Compound & Symmetry & Method & CIE 1976 lightness \\
\hline
CuY4Al & I4/mcm & ML-r2SCAN & 79 \\